Machine-learning estimates, not calculations

Q: What does ML-predicted HSE06 hybrid DFT give for the H(i)–Fe(Al) complex in AlN?
A: The binding energy Eb (Fe(Al)^- + H(i)^- -> (Fe(Al)-H(i))^2-, positive if bound) is -0.21 eV.

Task: estimate the ML-HSE06 hybrid DFT result for the Na(i)–Pd(Si) complex in Si.
Answer: binding energy Eb (neutral pair from neutral constituents, positive if bound) 0.86 eV

Task: estimate the estimated HSE06 hybrid DFT result for the Cl(i)–Fe(C) complex in 4H-SiC.
Answer: binding energy Eb (Fermi level in the middle of the gap, positive if bound) 1.13 eV

Q: What does ML-HSE06 hybrid DFT give for the Sn(Ge)–Si(Ge) complex in Ge?
A: The binding energy Eb (neutral pair from neutral constituents, positive if bound) is 0.01 eV.

Task: estimate the estimated HSE06 hybrid DFT result for the Cr(i)–Ga(O) complex in A-type La2O3.
Answer: binding energy Eb (Ga(O)^+ + Cr(i)^+ -> (Ga(O)-Cr(i))^2+, positive if bound) 1.12 eV

Task: estimate the estimated HSE06 hybrid DFT result for the Y(Hf)–W(Hf) complex in ferroelectric orthorhombic HfO2.
Answer: binding energy Eb (W(Hf)^4- + Y(Hf)^- -> (W(Hf)-Y(Hf))^5-, positive if bound) -0.35 eV

Q: What does ML-predicted HSE06 hybrid DFT give for the Na(Zr)–In(Zr) complex in monoclinic ZrO2 (P21/c)?
A: The binding energy Eb (In(Zr)^- + Na(Zr)^3- -> (In(Zr)-Na(Zr))^4-, positive if bound) is -0.44 eV.

Q: What does estimated HSE06 hybrid DFT give for Se on O's site next to interstitial vanadium (V, which isn't a vacancy) in wurtzite ZnO (P63mc)?
A: The binding energy Eb (Se(O)^0 + vanadium(i)^2+ -> (Se(O)-vanadium(i))^2+, positive if bound) is 0.17 eV.

Task: estimate the surrogate HSE06 hybrid DFT result for the In(Al)–Ga(Al) complex in θ-Al2O3.
Answer: binding energy Eb (Fermi level at the valence band maximum, positive if bound) 0.01 eV

Task: estimate the ML-HSE06 hybrid DFT result for Cl on Se's site next to In on W's site in 2H-WSe2 (P63/mmc).
Answer: binding energy Eb (Cl(Se)^+ + In(W)^- -> (Cl(Se)-In(W))^0, positive if bound) 1 eV

Q: What does ML-HSE06 hybrid DFT give for the Zr(Si)–Ga(O) complex in low quartz (SiO2)?
A: The binding energy Eb (Ga(O)^2+ + Zr(Si)^0 -> (Ga(O)-Zr(Si))^2+, positive if bound) is 1.73 eV.

Q: What does ML-predicted HSE06 hybrid DFT give for Ba on Ga's site next to La on Ga's site in zinc-blende GaAs (F-43m)?
A: The binding energy Eb (Ba(Ga)^- + La(Ga)^0 -> (Ba(Ga)-La(Ga))^-, positive if bound) is 0.08 eV.

Q: What does ML-HSE06 hybrid DFT give for the v(O)–Sc(Zr) complex in HfZrO4 (Pc) (ordered alloy)?
A: The binding energy Eb (Sc(Zr)^- + v(O)^0 -> (Sc(Zr)-v(O))^-, positive if bound) is 0.02 eV.

Q: What does estimated HSE06 hybrid DFT give for the Sr(Mo)–Se(S) complex in 2H-MoS2?
A: The binding energy Eb (Se(S)^0 + Sr(Mo)^0 -> (Se(S)-Sr(Mo))^0, positive if bound) is 0.19 eV.

Q: What does estimated HSE06 hybrid DFT give for the Te(C)–Sr(C) complex in cubic diamond (C)?
A: The binding energy Eb (neutral pair from neutral constituents, positive if bound) is 6.46 eV.

Task: estimate the surrogate HSE06 hybrid DFT result for the Zn(Ga)–Hf(Ga) complex in GaN.
Answer: binding energy Eb (neutral pair from neutral constituents, positive if bound) 3.43 eV

Task: estimate the surrogate HSE06 hybrid DFT result for the N(P)–Ca(In) complex in InP.
Answer: binding energy Eb (Fermi level at the valence band maximum, positive if bound) 0.54 eV

Task: estimate the ML-predicted HSE06 hybrid DFT result for the K(i)–F(i) complex in zinc-blende SiGe (ordered alloy).
Answer: binding energy Eb (F(i)^+ + K(i)^+ -> (F(i)-K(i))^2+, positive if bound) 0 eV

Task: estimate the ML-HSE06 hybrid DFT result for the F(i)–Al(Ga) complex in CuAu-I ordered InGaAs2 (P-4m2) (ordered alloy).
Answer: binding energy Eb (Al(Ga)^0 + F(i)^+ -> (Al(Ga)-F(i))^+, positive if bound) 0.21 eV

Q: What does surrogate HSE06 hybrid DFT give for the O(Be)–Fe(Be) complex in wurtzite BeO?
A: The binding energy Eb (Fermi level in the middle of the gap, positive if bound) is 1.26 eV.